Rough figures, taken from calculations and perturbed at random

* bixbyite Sc2O3 (Ia-3), migration of the In interstitial, triply positive: approximate r2SCAN migration barrier for 3D diffusion 1.4 eV
* wurtzite GaN (P63mc), Mn–Ge complex (Mn_Ga–Ge_Ga): approximate HSE06 E_bind for Ge_Ga^• + Mn_Ga^× → (Ge_Ga-Mn_Ga)^• (positive if bound) 0.03 eV
* bixbyite In2O3 (Ia-3), Zn–Al complex (Zn_In–Al_In): approximate HSE06 (remark: the host may rearrange around Al_In–Zn_In(+1)) E(0/1+) - E_VBM 0.75 eV
* wurtzite AlN, S–Ge complex (S_N–Ge_Al): approximate HSE06 E_bind for Ge_Al^• + S_N^• → (Ge_Al-S_N)^•• (positive if bound) -0.96 eV